TlP3O9 in Cc, interstitial P by ML-r²SCAN with HSE06 band edges (remark: further charges may be stable) => charge-state transition level (−1/0) referenced to the VBM 3.52 eV
Mg3BeO4 in Pmn2_1, substitutional carbon impurity at the oxygen site by ML-HSE06 hybrid DFT (remark: further charges may be stable) => charge-state transition level (−1/0) referenced to the VBM 3.85 eV
FeSbO4 in P2_1/c, substitutional europium impurity at the iron site by ML-r²SCAN with HSE06 band edges (remark: further charges may be stable) => charge-state transition level (−1/0) referenced to the VBM 2.89 eV
YSbSi2As8Te6 in P-1, substitutional magnesium impurity at the silicon site by ML-HSE06 hybrid DFT (remark: further charges may be stable) => charge-state transition level (−1/0) referenced to the VBM 0.32 eV
Ga3AsTe4 in I-42m, Fe on Te's site by ML-r²SCAN with HSE06 band edges (remark: further charges may be stable) => charge-state transition level (−1/0) referenced to the VBM 0.30 eV
ordered Mg0.2Cd0.8Te in I-4m2, substitutional chromium impurity at the magnesium site by ML-r²SCAN+rVV10 with HSE06 band edges (remark: further charges may be stable) => charge-state transition level (−1/0) referenced to the VBM 1.47 eV
ScAlTeO6 in P-31c, substitutional nitrogen impurity at the oxygen site by ML-HSE06 hybrid DFT (remark: further charges may be stable) => charge-state transition level (−1/0) referenced to the VBM 2.88 eV
ordered Zn0.5Mg0.5GeO3 in C2/c, substitutional chlorine impurity at the oxygen site by ML-r²SCAN with HSE06 band edges (remark: further charges may be stable) => charge-state transition level (−1/0) referenced to the VBM 3.93 eV
AlAsS4 in P-42c, Mg on Al's site by ML-DD-RSH-CAM (remark: further charges may be stable) => charge-state transition level (−1/0) referenced to the VBM 1.40 eV
NiVTcO7 in R-3, missing oxygen atom by ML-r²SCAN with HSE06 band edges (remark: further charges may be stable) => charge-state transition level (−1/0) referenced to the VBM 3.19 eV
Ca3P2 in R-3c, Ca on P's site by ML-HSE06 hybrid DFT (remark: further charges may be stable) => charge-state transition level (−1/0) referenced to the VBM 1.98 eV
scheelite-type SrZnF4, missing strontium atom by ML-r²SCAN with HSE06 band edges (remark: further charges may be stable) => charge-state transition level (−1/0) referenced to the VBM 1.50 eV
Fe11O15Sb in P1, missing antimony atom by ML-r²SCAN with HSE06 band edges (remark: further charges may be stable) => charge-state transition level (−1/0) referenced to the VBM 0.86 eV
ZnIn2O4 in Fd-3m, substitutional lithium impurity at the zinc site by ML-r²SCAN with HSE06 band edges (remark: further charges may be stable) => charge-state transition level (−1/0) referenced to the VBM 0.64 eV
ScVO4 in Cmcm, substitutional silicon impurity at the vanadium site by ML-r²SCAN with HSE06 band edges (remark: further charges may be stable) => charge-state transition level (−1/0) referenced to the VBM 1.44 eV
Ag3Sn2Si3P6 in I-43m, missing tin atom by ML-r²SCAN with HSE06 band edges (remark: further charges may be stable) => charge-state transition level (−1/0) referenced to the VBM 0.02 eV
α-MgSO4, substitutional nickel impurity at the magnesium site by ML-r²SCAN with HSE06 band edges (remark: further charges may be stable) => charge-state transition level (−1/0) referenced to the VBM 5.62 eV
ZnBe3Se4 in P-43m, substitutional lithium impurity at the beryllium site by ML-r²SCAN with HSE06 band edges (remark: further charges may be stable) => charge-state transition level (−1/0) referenced to the VBM 0.29 eV
Ag2HgSiS4 in Pmn2_1, substitutional scandium impurity at the mercury site by ML-HSE06 hybrid DFT (remark: further charges may be stable) => charge-state transition level (−1/0) referenced to the VBM 1.76 eV
NaLi3SiO4 in I4_1/a, substitutional phosphorus impurity at the oxygen site by ML-HSE06 hybrid DFT (remark: further charges may be stable) => charge-state transition level (−1/0) referenced to the VBM 3.88 eV
Ca2ZnRhO6 in P2_1/c, substitutional ruthenium impurity at the oxygen site by ML-HSE06 hybrid DFT (remark: further charges may be stable) => charge-state transition level (−1/0) referenced to the VBM 1.44 eV
ZnSiAsP in I212121, C on P's site by ML-HSE06 hybrid DFT (remark: further charges may be stable) => charge-state transition level (−1/0) referenced to the VBM 0.03 eV
In2Pb2O7 in C2/m, indium antisite on the lead site by ML-r²SCAN with HSE06 band edges (remark: further charges may be stable) => charge-state transition level (−1/0) referenced to the VBM 0.87 eV
ordered Cd0.5Zn0.5GeP2 in I-4, missing cadmium atom by ML-r²SCAN+rVV10 with HSE06 band edges (remark: further charges may be stable) => charge-state transition level (−1/0) referenced to the VBM 0.29 eV
In2O(PO4) in P-1, N on O's site by ML-r²SCAN with HSE06 band edges (remark: further charges may be stable) => charge-state transition level (−1/0) referenced to the VBM 1.37 eV
Na2BaO2 in P-3m1, Ba on Na's site by ML-r²SCAN with HSE06 band edges (remark: further charges may be stable) => charge-state transition level (−1/0) referenced to the VBM 4.20 eV
ordered Sn0.0625Si0.9375F4 in P-43m, tin self-interstitial by ML-r²SCAN with HSE06 band edges (remark: further charges may be stable) => charge-state transition level (−1/0) referenced to the VBM 7.11 eV
SrGa2As2 in P2/m, substitutional carbon impurity at the arsenic site by ML-HSE06 hybrid DFT (remark: further charges may be stable) => charge-state transition level (−1/0) referenced to the VBM 0.01 eV
KAuSe in Cmcm, substitutional arsenic impurity at the selenium site by ML-r²SCAN+rVV10 with HSE06 band edges (remark: further charges may be stable) => charge-state transition level (−1/0) referenced to the VBM 1.43 eV
Au2S3 in Fdd2, substitutional nitrogen impurity at the sulfur site by ML-HSE06 hybrid DFT (remark: further charges may be stable) => charge-state transition level (−1/0) referenced to the VBM 1.10 eV
CsBaYSi2O7 in P2_1/c, missing barium atom by ML-DD-RSH-CAM (remark: further charges may be stable) => charge-state transition level (−1/0) referenced to the VBM 2.01 eV
ScPdSb in F-43m, substitutional magnesium impurity at the antimony site by ML-HSE06 hybrid DFT (remark: further charges may be stable) => charge-state transition level (−1/0) referenced to the VBM 0.02 eV